ML-r²SCAN predicts that N-Ir-Ti-Zr glass (15 at.% Ir, 11 at.% Ti and 5 at.% Zr, balance N) (remark: a learned potential made the glass) has a formation energy per atom (E_form) of -0.54 eV per atom.
ML-r²SCAN+rVV10 predicts that aluminum silicon magnesium calcium oxide glass (Si/(Al+Si+Mg+Ca) = 0.14, Mg/(Al+Si+Mg+Ca) = 0.14, Ca/(Al+Si+Mg+Ca) = 0.05) (remark: a learned potential made the glass) has a formation energy per atom (E_form) of -3.17 eV per atom.
ML-r²SCAN+rVV10 gives boron silicon bismuth oxide glass (B₀.₈Si₀.₁₄Bi₀.₀₆O₁.₅₇) (remark: a learned potential made the glass) a formation energy per atom (E_form) of -2.53 eV per atom.
ML-r²SCAN+rVV10 predicts that zirconium titanium aluminum oxide glass (Ti/(Zr+Ti+Al) = 0.23, Al/(Zr+Ti+Al) = 0.22) (remark: a learned potential made the glass) has a formation energy per atom (E_form) of -3.49 eV per atom.
ML-r²SCAN+rVV10 gives lanthanum silicon tantalum oxide glass (Si/(La+Si+Ta) = 0.38, Ta/(La+Si+Ta) = 0.06) (remark: a learned potential made the glass) a formation energy per atom (E_form) of -3.49 eV per atom.
ML-r²SCAN+rVV10 predicts that amorphous Nb95Si5 oxide (remark: a learned potential made the glass) has a formation energy per atom (E_form) of -2.84 eV per atom.
ML-r²SCAN+rVV10 gives lanthanum niobium oxide glass (Nb/(La+Nb) = 0.3) (remark: a learned potential made the glass) a formation energy per atom (E_form) of -3.51 eV per atom.
ML-r²SCAN+rVV10 predicts that amorphous Sn66W22Ge12 oxide (remark: a learned potential made the glass) has a formation energy per atom (E_form) of -1.82 eV per atom.
ML-r²SCAN+rVV10 gives germanium silicon tantalum oxide glass (Si/(Ge+Si+Ta) = 0.16, Ta/(Ge+Si+Ta) = 0.14) (remark: a learned potential made the glass) a formation energy per atom (E_form) of -2.11 eV per atom.
ML-r²SCAN+rVV10 predicts that aluminum silicon lanthanum magnesium oxide glass (Si/(Al+Si+La+Mg) = 0.25, La/(Al+Si+La+Mg) = 0.23, Mg/(Al+Si+La+Mg) = 0.17) (remark: a learned potential made the glass) has a formation energy per atom (E_form) of -3.28 eV per atom.
ML-r²SCAN+rVV10 gives amorphous In6Ga10Te84 (remark: a learned potential made the glass) a formation energy per atom (E_form) of -0.05 eV per atom.
ML-r²SCAN+rVV10 gives tantalum bismuth zirconium niobium oxide glass (Bi/(Ta+Bi+Zr+Nb) = 0.24, Zr/(Ta+Bi+Zr+Nb) = 0.21, Nb/(Ta+Bi+Zr+Nb) = 0.02) (remark: a learned potential made the glass) a formation energy per atom (E_form) of -2.85 eV per atom.
ML-r²SCAN+rVV10 predicts that hafnium aluminum lanthanum oxide glass (Hf₀.₇₉Al₀.₁₃La₀.₀₈O₁.₈₉₅) (remark: a learned potential made the glass) has a formation energy per atom (E_form) of -3.69 eV per atom.
ML-r²SCAN+rVV10 predicts that Se-Te-As-Ge glass (8 at.% Te, 6 at.% As and 4 at.% Ge, balance Se) (remark: a learned potential made the glass) has a formation energy per atom (E_form) of 0.05 eV per atom.
ML-r²SCAN+rVV10 predicts that hafnium titanium tantalum oxide glass (Ti/(Hf+Ti+Ta) = 0.37, Ta/(Hf+Ti+Ta) = 0.12) (remark: a learned potential made the glass) has a formation energy per atom (E_form) of -3.48 eV per atom.
ML-r²SCAN+rVV10 predicts that Te-Sb-Se glass (41 at.% Sb and 10 at.% Se, balance Te) (remark: a learned potential made the glass) has a formation energy per atom (E_form) of -0.01 eV per atom.
ML-r²SCAN+rVV10 gives titanium niobium oxide glass (Ti₀.₈₄Nb₀.₁₆O₂.₀₈) (remark: a learned potential made the glass) a formation energy per atom (E_form) of -3.21 eV per atom.
ML-r²SCAN+rVV10 predicts that lanthanum barium hafnium oxide glass (La₀.₈₂Ba₀.₁₁Hf₀.₀₇O₁.₄₈) (remark: a learned potential made the glass) has a formation energy per atom (E_form) of -3.61 eV per atom.
ML-r²SCAN+rVV10 gives silicon aluminum oxide glass (Al/(Si+Al) = 0.3) (remark: a learned potential made the glass) a formation energy per atom (E_form) of -3.00 eV per atom.
ML-r²SCAN predicts that non-crystalline Fe-B-Mg-Ga (14 at.% B, 9 at.% Mg and 4 at.% Ga, balance Fe) (remark: a learned potential made the glass) has a formation energy per atom (E_form) of 0.06 eV per atom.
ML-r²SCAN+rVV10 predicts that La-Sc-O glass (cation ratio La:Sc = 65:35) (remark: a learned potential made the glass) has a formation energy per atom (E_form) of -3.72 eV per atom.
ML-r²SCAN+rVV10 gives Te-Si-Sb glass (26 at.% Si and 11 at.% Sb, balance Te) (remark: a learned potential made the glass) a formation energy per atom (E_form) of 0.01 eV per atom.
ML-r²SCAN+rVV10 gives amorphous As35Sb17In18S30 (remark: a learned potential made the glass) a formation energy per atom (E_form) of -0.18 eV per atom.
ML-r²SCAN+rVV10 predicts that tantalum calcium phosphorus oxide glass (Ca/(Ta+Ca+P) = 0.34, P/(Ta+Ca+P) = 0.3) (remark: a learned potential made the glass) has a formation energy per atom (E_form) of -3.04 eV per atom.
ML-r²SCAN+rVV10 predicts that amorphous B40Si34Cr26 oxide (remark: a learned potential made the glass) has a formation energy per atom (E_form) of -2.56 eV per atom.
ML-r²SCAN+rVV10 gives LaZrON glass (26 at.% La, 14 at.% Zr, 45.5 at.% O and 14.4 at.% N) (remark: a learned potential made the glass) a formation energy per atom (E_form) of -3.16 eV per atom.
ML-r²SCAN+rVV10 gives amorphous Sb38As21Te41 (remark: a learned potential made the glass) a formation energy per atom (E_form) of 0.06 eV per atom.
ML-r²SCAN+rVV10 predicts that HfAlON glass (27.3 at.% Hf, 11.2 at.% Al, 41.8 at.% O and 19.7 at.% N) (remark: a learned potential made the glass) has a formation energy per atom (E_form) of -2.91 eV per atom.
ML-r²SCAN+rVV10 predicts that gallium indium silicon oxide glass (In/(Ga+In+Si) = 0.14, Si/(Ga+In+Si) = 0.12) (remark: a learned potential made the glass) has a formation energy per atom (E_form) of -2.10 eV per atom.
ML-r²SCAN+rVV10 predicts that niobium tantalum germanium oxide glass (Ta/(Nb+Ta+Ge) = 0.16, Ge/(Nb+Ta+Ge) = 0.15) (remark: a learned potential made the glass) has a formation energy per atom (E_form) of -2.72 eV per atom.
ML-r²SCAN+rVV10 gives silicon zirconium scandium oxide glass (Zr/(Si+Zr+Sc) = 0.19, Sc/(Si+Zr+Sc) = 0.11) (remark: a learned potential made the glass) a formation energy per atom (E_form) of -3.15 eV per atom.
ML-r²SCAN predicts that P-W-B glass (21 at.% W and 3 at.% B, balance P) (remark: a learned potential made the glass) has a formation energy per atom (E_form) of -0.08 eV per atom.